# Output of a DFT surrogate for known or invented materials

Crystal, Symmetry, Method, Average electron effective mass [mₑ]
HgP4, "R-3m, no. 166", "ML-HSE06 with spin-orbit coupling where it matters, over all directions", 0.217
Ba7U3O15, "P1, no. 1", ML-DFT-r2SCAN, 15.5
RbK3Tl2Br6, "C2/m, no. 12", ML-r²SCAN+rVV10, 0.59
Cs2BaAs2O7, P21/c, ML-DFT-r2SCAN, 0.49
Sr6Y2Ga4O15, P2/c, ML-DFT-r2SCAN, 0.44
V15O20Br6, "Fm-3m, no. 225", ML-r²SCAN+U, 9.6
C26H34Ag2N10O6, P-1, ML-r²SCAN+rVV10, 6.7
BaThS3, "Pnma, no. 62", ML-DFT-r2SCAN, 0.73